# Approximate values from a learned model for real and hypothetical materials (not simulated directly)

ML-r2SCAN with HSE06 band edges predicts that Mn on Cu's site in Cu2GaAlSe4 (I-42m) (in the growth that favours it most) (remark: further charges may be stable) has a formation energy with the Fermi level at midgap of 0.32 eV. ML-r2SCAN+rVV10 with HSE06 band edges predicts that a Hg$_\text{i}$ center in Hg$_{3}$BeTe$_{4}$ (#215) (at the defect's most favorable μ limit) (remark: further charges may be stable) has a formation energy with the Fermi level at midgap of 1.42 eV. an ML model of the study of a defect (r2SCAN, against HSE06's band edges) predicts that a Na$_\text{Zn}$ center in Ag$_{2}$ZnIn$_{2}$S$_{5}$ (#8) (remark: further charges may be stable) has a defect formation energy for a midgap Fermi level, minimized over the allowed atomic chemical potentials of 0.32 eV. ML-r2SCAN with HSE06 band edges gives a F$_\text{S}$ center in Ca$_{3}$PbS$_{4}$ (#217) (at the defect's most favorable μ limit) (remark: further charges may be stable) a formation energy with the Fermi level at midgap of 1.12 eV. ML-r2SCAN with HSE06 band edges gives a F$_\text{O}$ center in alpha-MgSO$_{4}$ (at the defect's most favorable μ limit) (remark: further charges may be stable) a formation energy with the Fermi level at midgap of 1.67 eV. an ML model of the study of a defect (r2SCAN, against HSE06's band edges) gives interstitial Zn in Hg2Ge2AsP3 (C2) (remark: further charges may be stable) a defect formation energy for a midgap Fermi level, minimized over the allowed atomic chemical potentials of 1.84 eV. ML-r2SCAN with HSE06 band edges predicts that an Al$_\text{In}$ center in Li$_{5}$InS$_{4}$ (#11) (at the defect's most favorable μ limit) (remark: further charges may be stable) has a formation energy with the Fermi level at midgap of 0.00 eV. ML-r2SCAN with HSE06 band edges gives a N$_\text{S}$ center in TlPt$_{2}$S$_{3}$ (#164) (at the defect's most favorable μ limit) (remark: further charges may be stable) a formation energy with the Fermi level at midgap of 2.98 eV. ML-r2SCAN+rVV10 with HSE06 band edges gives a V$_\text{P}$ center in MgAl$_{3}$PTe$_{4}$ (#1) (at the defect's most favorable μ limit) (remark: further charges may be stable) a formation energy with the Fermi level at midgap of 2.40 eV. ML-r2SCAN with HSE06 band edges predicts that a Cl$_\text{S}$ center in CaCu$_{2}$S$_{2}$ (#164) (at the defect's most favorable μ limit) (remark: further charges may be stable) has a formation energy with the Fermi level at midgap of 1.66 eV. an ML model of the study of a defect (r2SCAN+rVV10, against HSE06's band edges, with one trapped carrier's self-interaction removed) gives P on C's site in Tl2CS3 (C2/c) (remark: further charges may be stable) a defect formation energy for a midgap Fermi level, minimized over the allowed atomic chemical potentials of 0.93 eV. ML-r2SCAN with HSE06 band edges predicts that F on S's site in AgMg2InS4 (I-42m) (in the growth that favours it most) (remark: further charges may be stable) has a formation energy with the Fermi level at midgap of 1.56 eV. an ML model of the study of a defect (r2SCAN, against HSE06's band edges) gives an O$_\text{S}$ center in Rb$_{3}$Ac$_{2}$AuS$_{4}$ (#166) (remark: further charges may be stable) a defect formation energy for a midgap Fermi level, minimized over the allowed atomic chemical potentials of 1.09 eV. ML-r2SCAN with HSE06 band edges predicts that a V$_\text{Al}$ center in ordered In$_{0.25}$Al$_{1.75}$O$_{3}$ (#60) (at the defect's most favorable μ limit) (remark: further charges may be stable) has a formation energy with the Fermi level at midgap of 3.08 eV. an ML model of the study of a defect (r2SCAN+rVV10, against HSE06's band edges, with one trapped carrier's self-interaction removed) gives a Mg$_\text{Al}$ center in AlTeI (#62) (remark: further charges may be stable) a defect formation energy for a midgap Fermi level, minimized over the allowed atomic chemical potentials of 0.64 eV. an ML model of the study of a defect (r2SCAN+rVV10, against HSE06's band edges, with one trapped carrier's self-interaction removed) gives a Ba$_\text{Y}$ center in SrY$_{2}$PdO$_{5}$ (#127) (remark: further charges may be stable) a defect formation energy for a midgap Fermi level, minimized over the allowed atomic chemical potentials of 0.85 eV. ML-r2SCAN with HSE06 band edges gives a P$_\text{i}$ center in NaCeP$_{2}$S$_{6}$ (#2) (at the defect's most favorable μ limit) (remark: further charges may be stable) a formation energy with the Fermi level at midgap of 2.34 eV. ML-r2SCAN+rVV10 with HSE06 band edges predicts that a Hf$_\text{S}$ center in TlCuHfS$_{3}$ (#63) (at the defect's most favorable μ limit) (remark: further charges may be stable) has a formation energy with the Fermi level at midgap of 4.48 eV. ML-r2SCAN with HSE06 band edges gives a Mn$_\text{Ga}$ center in CaGa$_{2}$O$_{4}$ (#33) (at the defect's most favorable μ limit) (remark: further charges may be stable) a formation energy with the Fermi level at midgap of 0.84 eV. an ML model of the study of a defect (r2SCAN, against HSE06's band edges, with one trapped carrier's self-interaction removed) predicts that H on N's site in LaH30C24NO12 (C2/c) (remark: further charges may be stable) has a defect formation energy for a midgap Fermi level, minimized over the allowed atomic chemical potentials of 0.94 eV. ML-r2SCAN+rVV10 with HSE06 band edges gives interstitial Se in Al3AsSe6 (P-1) (in the growth that favours it most) (remark: further charges may be stable) a formation energy with the Fermi level at midgap of 0.90 eV. ML-r2SCAN with HSE06 band edges predicts that a Mg$_\text{Y}$ center in Y$_{2}$SiO$_{5}$ (#15) (at the defect's most favorable μ limit) (remark: further charges may be stable) has a formation energy with the Fermi level at midgap of 0.18 eV. ML-r2SCAN+rVV10 with HSE06 band edges gives F on Se's site in SrCaSe2 (P4/nmm) (in the growth that favours it most) (remark: further charges may be stable) a formation energy with the Fermi level at midgap of -0.09 eV. an ML model of the study of a defect (r2SCAN, against HSE06's band edges) predicts that an Ag$_\text{Y}$ center in Y$_{3}$BiO$_{6}$ (#148) (remark: further charges may be stable) has a defect formation energy for a midgap Fermi level, minimized over the allowed atomic chemical potentials of -0.69 eV.